Values estimated by a neural network for possibly hypothetical materials

When CuGa12Al6 in R-3 is calculated with ML-r2SCAN meta-GGA, the universal anisotropy index is 2.35.

When SrAlSi3 in I4mm is calculated with ML-r2SCAN meta-GGA, the universal anisotropy index is 1.59.